LuSi2Bi2ClO8 (space group P2_1/m, No. 11) by ML-r2SCANh => electronic permittivity 3.68